an orthorhombic GeS(001)/hexagonal Ta2AlC(0001) stack was studied in ML-r2SCAN+rVV10 (remark: this method failed a lab check), where its interface separation energy equals 2.92 J/m². Pd2Zn2Na9Rb3Se10 (space group P3m1, no. 156) was studied in ML-r2SCAN+rVV10 (remark: without LO-TO splitting), where its top zone-centre optical mode equals 268 cm-1. TiZrBa2N4 (space group P4mm, no. 99) (at 300 K) was studied in ML-r2SCAN, where its lattice thermal conductivity without isotope scattering equals 6.3 W/(m·K). IrGa2O2Br4 (space group I4/mmm, no. 139) was studied in ML-r2SCAN+rVV10, where its effective mass of holes equals 1.41 m_e. amorphous SiO2/HfO2 with an oxide layer of 75% Po and 25% B was studied in ML-r2SCAN (remark: a learned potential made the glass; this method failed a lab check; the HfO2 is largely crystalline), where its threshold-voltage change (ΔVTH) equals -0.895 V. Within ML-r2SCAN, TiRh2 (space group Cmcm) is found to have a free-carrier plasma frequency of 4.04 eV. a TaRu contact to Si(001), with interfacial Ca was studied in ML-r2SCAN with HSE06 band edges (remark: this method failed a lab check), where its barrier height ΦBn equals 0.42 eV. Within ML-r2SCAN+rVV10, a (010) slab of BeK2O2 (space group P2_1/c, no. 14) is found to have an ionization potential (IP) of 2.95 eV. The point defect Fe(i) in In2Te5 (space group Cc, no. 9) was studied in an ML model of the study of a defect (r2SCAN+rVV10, against HSE06's band edges) (remark: further charges may be stable), where its ΔHf of the defect at EF = E_VBM + Eg/2 in its most favorable growth limit equals 1.44 eV. Within ML-r2SCAN with hybrid band edges, the interface between amorphous Hf0.6Y0.4O1.54N0.17 and GaN (remark: a learned potential made the glass; this method failed a lab check) is found to have a conduction band discontinuity ΔEc (positive if higher in Hf0.6Y0.4O1.54N0.17) of 1.55 eV. Within ML-r2SCAN+rVV10, CuRb4Sb2Cl12 (space group C2/m, no. 12) is found to have an electron effective mass of 3.4 m_e. Within ML-r2SCAN with hybrid band edges, the interface between amorphous Al0.6Sc0.4O1.5 and 4H-SiC (remark: a learned potential made the glass; this method failed a lab check) is found to have a conduction band discontinuity ΔEc (positive if higher in Al0.6Sc0.4O1.5) of 1.08 eV. Within ML-r2SCAN with HSE06 band edges, a Pd3P contact to GaN(000-1) (remark: this method failed a lab check) is found to have a barrier height ΦBn of 1.61 eV. Within ML-r2SCAN+U, Os2Ni2CuMg5O14 (space group Cm, no. 8) is found to have a predicted band gap of 0.10 eV. Within ML-r2SCAN, Ga0.57Ta0.37Sr0.06O1.12N0.48 glass (remark: a learned potential made the glass) is found to have an energy of formation per atom of -2.05 eV atom⁻¹. Within ML-r2SCAN with hybrid band edges, the interface between amorphous Pr2Zr2O7 and 1L MoS2 (remark: a learned potential made the glass; this method failed a lab check; 4f levels left out) is found to have a conduction band discontinuity ΔEc (positive if higher in Pr2Zr2O7) of 3.22 eV. ZrGe11N16 (space group Pm, no. 6) was studied in ML-r2SCAN, where its effective mass of holes equals 2.59 m_e. MnCa3N4 (space group Pmn2_1, no. 31) was studied in ML-r2SCAN, where its shear modulus μ equals 30.3 GPa. InSr2SbP (space group P2_1/m, no. 11) was studied in ML-HSE06, where its predicted band gap equals 0.00 eV. the junction between β-(AlxGa1−x)2O3 (x = 0.125) and β-Ga2O3, coherently strained to (001)-oriented β-Al0.5In0.25Ga1.25O3 was studied in an ML model of a dielectric-dependent hybrid with spin–orbit coupling (remark: this method failed a lab check), where its valence band discontinuity ΔEv (positive if higher in β-Al0.25Ga1.75O3) equals 0.00 eV. CaCN2 (space group R-3m, no. 166) was studied in ML-r2SCANh, where its static dielectric constant κ equals 7.4. Cr-doped Ag at 650 K was studied in ML-r2SCAN, where its free energy of solute segregation to grain boundaries equals -0.03 eV. Within ML-r2SCAN+rVV10, Ge8Si7As3Se82 glass (remark: a learned potential made the glass) is found to have a Young's modulus (Y) of 12.1 GPa. As interstitial migration in AlIn2As3 (space group I-4m2, no. 119) (path: the easiest) was studied in ML-r2SCAN+rVV10 on a learned potential's paths, where its migration barrier equals 0.51 eV. Within ML-HSE06, a (121) slab of AlIn7As8 (space group P2_12_12, no. 18) (from the bulk band edges) is found to have an ionization potential (IP) of 5.27 eV. Within ML-r2SCAN+rVV10 with HSE06 band edges, cubic RbH(110) grown on high-temperature BaSiO3(001) is found to have a valence band discontinuity ΔEv (positive if higher in RbH) of 2.05 eV. Cs5AlTlF9 (space group P2/c) was studied in ML-r2SCAN, where its predicted band gap equals 5.16 eV. PdBaSi2 (space group Immm, no. 71) was studied in ML-r2SCAN, where its heat of formation equals -0.60 eV atom⁻¹. amorphous Al70Sb30 oxide was studied in ML-r2SCAN (remark: a learned potential made the glass), where its energy of formation per atom equals -2.67 eV atom⁻¹. Within ML-r2SCAN+rVV10, Cd(0001) bonded to Zr-terminated Zr2SnC(0001) (remark: this method failed a lab check) is found to have a work of interfacial separation per unit area of 2.85 J/m². A (112) slab of higher manganese silicide Mn4Si7 was studied in ML-RPBE, where its RPBE ΔE_ads(*H) equals -0.27 eV. C18H17F3N2 (space group P-1) was studied in ML-r2SCAN+rVV10, where its effective mass of holes equals 11.6 m_e.